{"formula": "PdSb contact to 4H-SiC (000-1)", "xc": "ML-DFT-r2SCAN", "interface energy [J/m²]": 1.39}
{"formula": "Pd3Pb contact to AlN (000-1)", "xc": "ML-DFT-r2SCAN", "interface energy [J/m²]": 1.96}
{"formula": "Rh contact to ZnSe (110)", "xc": "ML-DFT-r2SCAN", "interface energy [J/m²]": 1.23}
{"formula": "AgZn contact to Cd2SeTe (001)", "xc": "ML-DFT-r2SCAN", "interface energy [J/m²]": 0.51}
{"formula": "Ti5Si3 contact to ZnO (0001)", "xc": "ML-DFT-r2SCAN", "interface energy [J/m²]": -2.02}
{"formula": "V2Ga5 contact to ZnTe (001)", "xc": "ML-DFT-r2SCAN", "interface energy [J/m²]": 1.08}
{"formula": "Er5Si3 contact to Si (100), with Y segregated at the interface", "xc": "ML-DFT-r2SCAN", "interface energy [J/m²]": 0.35}
{"formula": "TaSi2 contact to AlGaN2 (0001)", "xc": "ML-DFT-r2SCAN", "interface energy [J/m²]": 1.81}
{"formula": "Pd2Si on BeTe(001)", "xc": "ML-DFT-r2SCAN", "interface energy [J/m²]": 1.14}
{"formula": "MgGa2 contact to AlGaSb2 (110)", "xc": "ML-DFT-r2SCAN", "interface energy [J/m²]": 0.54}
{"formula": "YGa2 contact to 6H-SiC (0001)", "xc": "ML-DFT-r2SCAN", "interface energy [J/m²]": 1.73}
{"formula": "Y3Au2 on AlN(000-1)", "xc": "ML-DFT-r2SCAN", "interface energy [J/m²]": 1.24}